Estimates, from a fitted model

# ML-estimated forbidden gap [eV]; ML-estimated linear expansion coefficient [10⁻⁶ K⁻¹]; ML-estimated volume per atom [Å³ per atom]
Cs2ZnGe3S0.02Se7.98 | 2.28 19.5 30.7
Ca2LaBeH9 | 3.32 14.7 10.99
NaGaSi3Se8 | 2.83 12.8 25.7
K2MnH9 | 3.54 30.3 12.16
Rb2SeBr3Cl3 | 2.20 41.0 30.5
AgAl3As2S2 | 2.18 5.7 21.6
As0.04Te0.06Hg0.98S0.098Se0.882 | 0.76 8.7 27.7
LiO4Ti | 3.31 19.6 9.99